Estimated by a model fitted to DFT

1. film of wurtz-stannite Cu2MgSiS4(010) on orthorhombic YCuS2(100): ML-predicted r2SCAN+rVV10 work of separation 0.69 J/m²
2. Pa-3 PdSb2(100) on Cmcm Nb2B3(010): ML-predicted r2SCAN+rVV10 work of separation 2.68 J/m²
3. film of matlockite-type PbBrF(001) on antifluorite K2Te(111): ML-predicted r2SCAN+rVV10 work of separation 0.17 J/m²
4. film of CrB-type TaB(010) on orthorhombic GeF2(011): ML-predicted r2SCAN+rVV10 (remark: this method failed a lab check: work of separation) work of separation 3.31 J/m²
5. film of tetragonal TiSb2(101) on cubic LuMg(110): ML-predicted r2SCAN+rVV10 work of separation 2.27 J/m²
6. film of cubic Fe(100) on cubic Sr3SnO(110): ML-predicted r2SCAN+rVV10 work of separation 1.28 J/m²
7. film of hexagonal Zn(10-10) on tetragonal ZrO2(100): ML-predicted r2SCAN+rVV10 (remark: this method failed a lab check: work of separation) work of separation 0.85 J/m²
8. film of δ-NbN(100) on cubic AuZn(110): ML-predicted r2SCAN+rVV10 work of separation 1.67 J/m²